formula & space group & case & functional & remark & result \\
\hline
film of Bi$_{2}$S$_{3}$(100) on GeSb$_{2}$Te$_{4}$(0001) & - & - & ML-r2SCAN+rVV10 with HSE06 band edges & - & valence band offset of Bi$_{2}$S$_{3}$ with respect to GeSb$_{2}$Te$_{4}$ -1.38 eV \\
Bi$_{3}$Se$_{2}$Te$_{2}$ & C2/m, monoclinic & (101) slab & ML-r2SCAN+rVV10 & - & work function Φ 4.05 eV \\
CaIrO$_{4}$ & P2/c, monoclinic & $\mathrm{V_{Ir}}$ defect & ML-hybrid DFT (HSE06) & further charges may be stable & donor level (1+/0) above E$_{v}$ 1.02 eV \\
P-3m1 La2O3(0001) on P6222 NbGe2(0001) & - & - & ML-r2SCAN+rVV10 & this method failed a lab check & work of separation 1.48 J m-2 \\